Machine-learning estimates, not calculations

Formula & Space group & System & Functional & Remark & Result \\
\hline
aluminum nitride & - & O–C complex (O_N–C_Al) & ML-HSE06 hybrid DFT & shallow levels aren't counted & ε(0/+) − Ev 3.31 eV \\
HfZrO4 & Pc & Ga on Hf's site next to La on Hf's site, an ordered alloy & ML-HSE06 hybrid DFT & shallow levels aren't counted & ε(+/2+) − Ev 0.45 eV \\
monoclinic HfO2 & P21/c & S on O's site next to interstitial Fe & estimated HSE06 hybrid DFT & shallow levels aren't counted & ε(3+/4+) − Ev 1.41 eV \\
cubic Sc2O3 & Ia-3 & Mn on Sc's site next to interstitial Mn & ML-estimated HSE06 hybrid DFT & shallow levels aren't counted & ε(4+/5+) − Ev 0.42 eV \\
diamond-cubic carbon & Fd-3m & vacancy-assisted diffusion of substitutional Ru on C sites, charge state 0 & ML-predicted HSE06 hybrid DFT & - & migration barrier 8.46 eV \\
2H-WS2 & P63/mmc & Ba on W's site next to Se on S's site & ML-HSE06 hybrid DFT & - & binding energy of the complex for Fermi level in the middle of the gap (isolated defects minus complex) 0 eV \\
Cu2O & Pn-3m & Ti on Cu's site next to interstitial Ni & surrogate HSE06 hybrid DFT & - & binding energy of the complex for (Ti_Cu–Ni_i)⁰ from Ti_Cu⁰ + Ni_i⁰ (isolated defects minus complex) 0.38 eV \\
HfSiO4 & I41/amd & F on O's site next to Si on Hf's site & estimated HSE06 hybrid DFT & - & binding energy of the complex for (F_O–Si_Hf)³⁻ from F_O⁻ + Si_Hf²⁻ (isolated defects minus complex) 0.36 eV \\
alpha-quartz silica & P3221 & F–Li complex (F_i–Li_Si) & surrogate HSE06 hybrid DFT & shallow levels aren't counted & ε(2-/-) − Ev 3.22 eV \\
zinc-blende GaAs & F-43m & Si on As's site next to interstitial Cu & estimated HSE06 hybrid DFT & - & binding energy of the complex for (Si_As–Cu_i)⁰ from Si_As⁻ + Cu_i⁺ (isolated defects minus complex) 0.55 eV \\
silicon & - & vacancy-assisted diffusion of substitutional Pt on Si sites, charge state -1 & surrogate HSE06 hybrid DFT & - & migration barrier 1.42 eV \\
wurtzite beryllium oxide & P63mc & W–Te complex (W_Be–Te_O) & estimated HSE06 hybrid DFT & - & binding energy of the complex for neutral defects (isolated defects minus complex) 1.56 eV \\
gallium nitride & - & N–Sn complex (N_i–Sn_Ga) & ML-estimated HSE06 hybrid DFT & shallow levels aren't counted & Ec − ε(0/+) 1.41 eV \\
ordered zinc-blende SiGe & F-43m & interstitial Bi (Bi_i) diffusion, charge state +3 & ML-estimated HSE06 hybrid DFT & - & migration barrier 1.83 eV \\
zinc-blende CdTe & F-43m & Ti on Cd's site next to a vacancy of Te & estimated HSE06 hybrid DFT & - & binding energy of the complex for (Ti_Cd–Vac_Te)³⁺ from Ti_Cd⁺ + Vac_Te²⁺ (isolated defects minus complex) -0.42 eV \\
4H-silicon carbide & P63mc & Cu–Pd complex (Cu_i–Pd_Si) & surrogate HSE06 hybrid DFT & shallow levels aren't counted & ε(0/+) − Ev 0.57 eV \\